- a-ZrO₂/crystalline Hf₃TaN₄ interface: ML-DFT-r2SCAN (remark: a learned potential made the glass; this method failed a lab check) effective work function 4.08 eV
- a-HfO₂/Hf₃Lu interface, with 4.5 O/nm² at the interface: ML-DFT-r2SCAN (remark: a learned potential made the glass; this method failed a lab check) effective work function 3.42 eV
- Ti3Mg on amorphous HfO2: ML-DFT-r2SCAN (remark: a learned potential made the glass; this method failed a lab check) effective work function 3.39 eV
- a-SiO₂/Zr₃Hf interface: ML-DFT-r2SCAN (remark: a learned potential made the glass; this method failed a lab check) effective work function 3.68 eV
- a-ZrO₂/Ca₃Ir interface, with 2 O/nm² at the interface: ML-DFT-r2SCAN (remark: a learned potential made the glass; this method failed a lab check) effective work function 3.52 eV
- a-Al₂O₃/MgTc interface: ML-DFT-r2SCAN (remark: a learned potential made the glass; this method failed a lab check) effective work function 3.38 eV
- a-HfO₂/crystalline Hf₃TaN₄ interface: ML-DFT-r2SCAN (remark: a learned potential made the glass; this method failed a lab check) effective work function 4.36 eV
- a-ZrO₂/largely disordered Al₃Cd interface: ML-DFT-r2SCAN (remark: a learned potential made the glass; this method failed a lab check) effective work function 3.57 eV
- a-HfO₂/WZr interface: ML-DFT-r2SCAN (remark: a learned potential made the glass; this method failed a lab check) effective work function 3.54 eV
- a-HfO₂/AlFe interface: ML-DFT-r2SCAN (remark: a learned potential made the glass; this method failed a lab check) effective work function 3.51 eV
- a-ZrO₂/largely disordered La₃V interface: ML-DFT-r2SCAN (remark: a learned potential made the glass; this method failed a lab check) effective work function 3.52 eV
- a-ZrO₂/Ru₃Al interface, with 2 O/nm² at the interface: ML-DFT-r2SCAN (remark: a learned potential made the glass; this method failed a lab check) effective work function 4.45 eV
- a-ZrO₂/Bi₃Pd interface: ML-DFT-r2SCAN (remark: a learned potential made the glass; this method failed a lab check) effective work function 4.35 eV
- a-HfO₂/crystalline HfMoC₂ interface: ML-DFT-r2SCAN (remark: a learned potential made the glass; this method failed a lab check) effective work function 4.15 eV
- a-HfO₂/crystalline PtMoC₂ interface, with 4.5 O/nm² at the interface: ML-DFT-r2SCAN (remark: a learned potential made the glass; this method failed a lab check) effective work function 4.54 eV
- Ni3Pt on amorphous ZrO2: ML-DFT-r2SCAN (remark: a learned potential made the glass; this method failed a lab check) effective work function 4.55 eV
- Co3Cu on amorphous HfO2 with 4.5 O/nm² between them: ML-DFT-r2SCAN (remark: a learned potential made the glass; this method failed a lab check) effective work function 4.99 eV
- a-SiO₂/largely disordered AlBa interface: ML-DFT-r2SCAN (remark: a learned potential made the glass; this method failed a lab check) effective work function 2.79 eV
- a-ZrO₂/crystalline Bi₃Re interface: ML-DFT-r2SCAN (remark: a learned potential made the glass; this method failed a lab check) effective work function 4.27 eV
- a-HfO₂/Ir₃Mg interface, with 7 O/nm² at the interface: ML-DFT-r2SCAN (remark: a learned potential made the glass; this method failed a lab check) effective work function 4.83 eV
- TaCo on amorphous HfO2: ML-DFT-r2SCAN (remark: a learned potential made the glass; this method failed a lab check) effective work function 3.86 eV
- a-HfO₂/AlCa interface, with 7 O/nm² at the interface: ML-DFT-r2SCAN (remark: a learned potential made the glass; this method failed a lab check) effective work function 3.31 eV
- a-Al₂O₃/largely disordered Zr₃Tc interface: ML-DFT-r2SCAN (remark: a learned potential made the glass; this method failed a lab check) effective work function 3.58 eV
- a-SiO₂/OsPt interface: ML-DFT-r2SCAN (remark: a learned potential made the glass; this method failed a lab check) effective work function 4.92 eV
- La on amorphous Al2O3: ML-DFT-r2SCAN (remark: a learned potential made the glass; this method failed a lab check) effective work function 3.46 eV
- a-ZrO₂/AuCo interface, with 7 O/nm² at the interface: ML-DFT-r2SCAN (remark: a learned potential made the glass; this method failed a lab check) effective work function 5.65 eV
- AlCr on amorphous SiO2: ML-DFT-r2SCAN (remark: a learned potential made the glass; this method failed a lab check) effective work function 3.89 eV
- largely disordered MgNi on amorphous ZrO2: ML-DFT-r2SCAN (remark: a learned potential made the glass; this method failed a lab check) effective work function 3.59 eV
- a-HfO₂/largely disordered Pd₃Sr interface: ML-DFT-r2SCAN (remark: a learned potential made the glass; this method failed a lab check) effective work function 4.19 eV
- a-Al₂O₃/crystalline W₃ZrN₄ interface, with 2 O/nm² at the interface: ML-DFT-r2SCAN (remark: a learned potential made the glass; this method failed a lab check) effective work function 5.27 eV
- a-Al₂O₃/crystalline Mn₃Ni interface: ML-DFT-r2SCAN (remark: a learned potential made the glass; this method failed a lab check) effective work function 4.48 eV
- a-Al₂O₃/TcN interface: ML-DFT-r2SCAN (remark: a learned potential made the glass; this method failed a lab check) effective work function 4.17 eV